Surrogate-model predictions

1. rhombohedral LaAlO3 (R-3c), C on La's site next to Mg on Al's site: ML-predicted HSE06 (remark: shallow levels aren't counted) (3+/2+) defect level above the top of the valence band 0.25 eV
2. diamond cubic Si (Fd-3m), N on Si's site next to interstitial Na: ML-HSE06 (remark: shallow levels aren't counted) (1+/0) defect level above the top of the valence band 0.07 eV
3. fluorite calcium fluoride, (H_{i} + Ga_{Ca}) complex: ML-predicted HSE06 (remark: shallow levels aren't counted) (0/2-) defect level above the top of the valence band 8.24 eV
4. monoclinic gallia, (P_{Ga} + Ba_{Ga}) complex: estimated HSE06 (remark: shallow levels aren't counted) (1+/1-) defect level above the top of the valence band 3.96 eV
5. wurtzite beryllia, (W_{Be} + Te_{O}) complex: estimated HSE06 (remark: shallow levels aren't counted) (4+/3+) defect level above the top of the valence band 0.52 eV
6. hexagonal La2O3 (P-3m1), Ca on La's site next to Sn on La's site: ML-HSE06 (remark: shallow levels aren't counted) (0/2-) defect level above the top of the valence band 3.72 eV
7. gallium(III) arsenide, (Ni_{i} + Si_{As}) complex: ML-estimated HSE06 (remark: shallow levels aren't counted) (1+/0) defect level above the top of the valence band 0.38 eV
8. α-quartz silicon dioxide, (N_{i} + Al_{Si}) complex: ML-HSE06 (remark: shallow levels aren't counted) (1+/0) defect level above the top of the valence band 1.82 eV
9. monoclinic IGZO (P2/m), (Zn_{Ga} + B_{Ga}) complex, an ordered alloy: ML-predicted HSE06 (remark: shallow levels aren't counted) acceptor ionization energy (0/1-) 0.84 eV
10. cubic dicopper oxide (Pn-3m), (N_{O} + Ga_{Cu}) complex: estimated HSE06 (remark: shallow levels aren't counted) (1+/0) defect level above the top of the valence band 1.41 eV
11. h-BN (P63/mmc), Re on B's site next to interstitial H: ML-estimated HSE06 (remark: shallow levels aren't counted) (3+/1+) defect level above the top of the valence band 0.39 eV
12. aluminum arsenide, (H_{i} + B_{Al}) complex: ML-estimated HSE06 (remark: shallow levels aren't counted) (1+/1-) defect level above the top of the valence band 0.98 eV
13. 2H-tungsten disulphide, (O_{i} + Ga_{W}) complex: ML-predicted HSE06 (remark: shallow levels aren't counted) (2-/3-) defect level above the top of the valence band 1.19 eV
14. c-indium sesquioxide, (Na_{i} + Mo_{In}) complex: estimated HSE06 (remark: shallow levels aren't counted) (3+/2+) defect level above the top of the valence band 1.98 eV
15. monoclinic HfO2 (P21/c), O on Hf's site next to interstitial Cu: estimated HSE06 (remark: shallow levels aren't counted) acceptor ionization energy (0/1-) 3.06 eV
16. sinoite (disilicon dinitride oxide), (P_{N} + C_{O}) complex: ML-HSE06 (remark: shallow levels aren't counted) (1+/0) defect level above the top of the valence band 1.78 eV
17. monoclinic ZrO2 (P21/c), C on Zr's site next to Ca on Zr's site: estimated HSE06 (remark: shallow levels aren't counted) (0/2-) defect level above the top of the valence band 1.62 eV
18. cubic yttrium(III) oxide (Ia-3), (K_{Y} + Al_{Y}) complex: estimated HSE06 (remark: shallow levels aren't counted) acceptor ionization energy (0/1-) 1.58 eV
19. C (Fd-3m), K on C's site next to Sn on C's site: estimated HSE06 (remark: shallow levels aren't counted) acceptor ionization energy (0/1-) 1.99 eV
20. zircon (ZrSiO4), (Sn_{Zr} + Mg_{Zr}) complex: ML-predicted HSE06 (remark: shallow levels aren't counted) acceptor ionization energy (0/1-) 1.03 eV
21. HfZrO4 (Pc), Ta on Zr's site next to Zn on Zr's site, an ordered alloy: ML-estimated HSE06 (remark: shallow levels aren't counted) (1-/2-) defect level above the top of the valence band 5.08 eV
22. gallium(III) nitride, (Li_{i} + Be_{i}) complex: ML-HSE06 (remark: shallow levels aren't counted) (3+/1+) defect level above the top of the valence band 2.88 eV
23. beta-Si3N4 (P63/m), Li on Si's site next to Lu on Si's site: ML-HSE06 (remark: shallow levels aren't counted) (2-/3-) defect level above the top of the valence band 2.74 eV
24. magnesia, (Lu_{Mg} + C_{Mg}) complex: ML-HSE06 (remark: shallow levels aren't counted) (3+/1+) defect level above the top of the valence band 3.73 eV